# Properties predicted by machine learning for known or invented materials (not simulated directly)

Fe2BeO3 (Imm2), interstitial H, in the growth that favours it most | ML-r2SCAN with HSE06 band edges (remark: further charges may be stable) | formation energy (E$_F$ = E$_g$/2): 1.48 eV
AgMg$_2$InTe$_4$ (I$\bar{4}$2m), H in an interstitial position, at the defect's most favorable μ limit | ML-r2SCAN+rVV10 with HSE06 band edges (remark: further charges may be stable) | formation energy (E$_F$ = E$_g$/2): 1.87 eV